Estimated by a model fitted to DFT

With surrogate r²SCAN+rVV10, we obtain for Ca(100)/Ba5Sb4(100) (remark: this method failed a lab check: work of separation) an ideal work of separation (W_sep) of 1.1 J/m2.